A machine-learned model estimated all of the following values to approximate the stated functional; they are not calculations or measurements. Some random noise has been added.

The ML-predicted r2SCAN value of the interface segregation energy for an extra Ta atom between lattice sites at an interface site in the TaGe2/Si(001) stack (remark: an idealized interface) is about -1.9 eV.
With the ML-predicted r2SCAN functional, the minimum segregation energy (interface minus semiconductor interior, at the most favourable site) for the Au_i defect sitting between the Ir (fcc) film and the Si(110) surface (remark: an idealized interface) works out to about -2.2 eV.
ML-predicted r2SCAN puts the interfacial segregation energy (energy at the preferred interface site, taking the semiconductor interior as zero) for the Pt_i defect at the interface of V on Ge(001) (remark: an idealized interface) at -3.3 eV.
The ML-predicted r2SCAN value of the interface segregation energy for one Ga atom in place of a host Si atom in the interfacial region of ZrW2 (relaxed from COD 1540828)/Si(001) (remark: an idealized interface) is -1.24 eV.
This section concerns a single Co interstitial at the plane of contact between Ir2Si and SiGe(001) (remark: an idealized interface), whose interface segregation energy (referenced to the dopant inside the semiconductor, negative if the best interface site attracts it) in ML-predicted r2SCAN is -2.1 eV.
For vanadium at an interstitial site located at the SiGe(001)/Cr3Si boundary (remark: an idealized interface), ML-predicted r2SCAN gives the segregation energy (final minus initial energy as the dopant leaves the semiconductor interior for the best interface site) as -3.01 eV.
When interstitial Hf placed at the V3Si-on-Si(110) interface (remark: an idealized interface) is treated with ML-predicted r2SCAN, the segregation energy per dopant atom is -2.7 eV.
ML-predicted r2SCAN interface segregation energy for one S atom in place of a host Ge atom in the interfacial region of amorphous PrYO3/Ge(001) (remark: an idealized interface; a learned potential made the glass): about -3.44 eV.
At the ML-predicted r2SCAN level, the dopant segregation energy (best interface site relative to the semiconductor interior, negative if the interface is preferred) for a single In atom replacing Si at the junction of ZrGe (FeB type) and Si(001) (remark: an idealized interface) is -1.7 eV.
